Output of a DFT surrogate for known or invented materials

[ML-r²SCAN with hybrid band edges] 1L WS2 with an a-Lu0.8Ti0.2O1.6 overlayer (remark: a learned potential made the glass; this method failed a lab check): electron injection barrier = 2.5 eV